ML-r²SCAN gives Pa2Fe3Co in #166 a shear modulus of 43.7 GPa.

ML-r2SCAN+rVV10 predicts that C14H9Br2N3O3S in P-1 has an electron effective mass m* of 7.9 m_0.

ML-r2SCAN+rVV10 with HSE06 band edges gives P-6m2 TaN(10-10) on Pc Ag2ZnSiS4(010) (remark: this method failed a lab check) an n-type Schottky barrier height of 2.02 eV.

ML-HSE gives CaMg2Sb2(20-23) surface in #164 (from the bulk band edges) an IP of 4.03 eV.

ML-r²SCAN gives ZrO2 with a MnRu metal gate (remark: a learned potential made the glass; this method failed a lab check) a gate electrode EWF of 4.38 eV.

ML-r²SCAN predicts that melt-quenched amorphous SiAsS (atomic ratio Si:As:S = 22:13:65) (remark: a learned potential made the glass) has a DC dielectric constant of 5.53.

ML-r2SCAN+rVV10 with HSE06 band edges gives Fm-3m Cu(100) on P-62m CaP(10-10) (remark: this method failed a lab check) an n-type Schottky barrier height of 0.34 eV.

ML-r2SCAN+U+rVV10 gives HoNbO3(010) surface in #28 (remark: 4f levels left out) an IP of 3.66 eV.

ML-r²SCAN predicts that a Zr3Au contact to 6H-SiC(0001) has an interfacial energy of 1.08 J/m².

ML-r²SCAN predicts that Sr6Zn8Ag3Au14 in #10 has an ω_p of 4.49 eV.

ML-r²SCAN predicts that Ti6PdAl3(10-2) surface in #11 has a WF of 4.17 eV.

ML-r2SCAN+rVV10 gives Sb2GeSe4 in #2 an estimated bandgap energy of 0.64 eV.

an ML model of the study of a defect (r2SCAN+rVV10, against HSE06's band edges) gives a Mn substitutional on Sn (Mn(Sn)) in chalcopyrite MgSnSb2 (remark: further charges may be stable) an E_f(defect) at E_F = (E_V + E_C)/2 for the most favorable chemical potentials of 1.06 eV.

ML-r²SCAN gives MgBiSiS4 in #126 an ε_s of 12.7.

ML-HSE gives Nb6AtI14Cl in #12 an estimated bandgap energy of 0.95 eV.

ML-r2SCAN with HSE06 band edges gives CaAu5 on AlN(0001) (remark: this method failed a lab check) an n-type Schottky barrier height of 2.48 eV.